Estimated by a model fitted to DFT

ML-estimated hybrid DFT (HSE06) run on 4H-SiC (space group P63mc), Al on Si's site next to Ba on Si's site (remark: shallow levels aren't counted) finished: (0/-1) thermodynamic transition level above the valence band edge = 0.97 eV
estimated hybrid DFT (HSE06) run on monoclinic hafnium(IV) oxide (space group P21/c), (Na_Hf + Lu_Hf) complex finished: pairing energy for Lu_Hf[0] + Na_Hf[+1] ⇌ (Lu_Hf-Na_Hf)[+1] (positive means attraction) = 0.65 eV
ML-estimated hybrid DFT (HSE06) run on α-quartz SiO2 (space group P3221), vacancy of O next to interstitial Fe (remark: shallow levels aren't counted) finished: (-1/-2) thermodynamic transition level above the valence band edge = 7.78 eV
ML-DFT (r2SCAN) run on ZrO2 (zirconium(IV) oxide) (space group P42/nmc), migration of the molybdenum interstitial, tetragonal, q = +3 finished: migration barrier = 2.42 eV
surrogate hybrid DFT (HSE06) run on alpha-aluminum(III) oxide, (Si_Al + Ni_Al) complex (remark: shallow levels aren't counted) finished: (0/-1) thermodynamic transition level above the valence band edge = 6.23 eV